# Surrogate-model predictions for real and hypothetical materials

| compound | symmetry | theory | result |
|---|---|---|---|
| PuMnCd2O6 | R-3, #148 | ML-r²SCAN+U and HSE06 | electronic permittivity 6.31 |
| PtHf7Se15 | P4/n, #85 | ML-r²SCAN | electronic permittivity by r2SCAN 10.8 |
| Rb2Ba3Mn3SnO8 | P-1 | ML-r²SCAN and HSE06 | electronic permittivity 3.87 |
| NiCrO4 | Cmcm | ML-HSE | electronic permittivity 4.45 |
| TiGaLiO4 | P4_122, #91 | ML-r²SCAN | electronic permittivity by r2SCAN 4.23 |
| In2BaTe4 | P4/nbm, #125 | ML-r²SCAN and r²SCAN+rVV10 | electronic permittivity 7.46 |
| ZnSeS3·H2S | P2_1/c, #14 | ML-HSE | electronic permittivity 4.38 |
| NbCrYO7 | P-1, #2 | ML-r²SCAN and r²SCAN+rVV10 | electronic permittivity 3.98 |
| In2Te5 | I4/m | ML-HSE | electronic permittivity 11.8 |
| LuZn3Zr3F21 | C2/c | ML-r²SCAN | electronic permittivity 2.31 |
| HgSe | F-43m, #216 | ML-HSE | electronic permittivity 10.9 |
| C14H16N2O | P-1, #2 | ML-HSE | electronic permittivity 2.88 |
| Al13Bi3O26H10 | R-3m, #166 | ML-r²SCAN | electronic permittivity 3.81 |
| K2Fe2S3O12 | P2_13, #198 | ML-HSE | electronic permittivity 2.52 |
| GaIn6GeTe10 | P-1, #2 | ML-r²SCAN | electronic permittivity 9.3 |
| Al2CoSe4 | P2_1/c, #14 | ML-r²SCAN and r²SCAN+rVV10 | electronic permittivity 5.90 |